{"compound": "2L-Ta2NiSe6", "method": "ML-r2SCAN+rVV10", "remark": "this method failed a lab check", "work of separation [J/m²]": 0.336}
{"compound": "2L-FeGeTe3", "method": "ML-r2SCAN+rVV10", "remark": "this method failed a lab check", "work of separation [J/m²]": 0.306}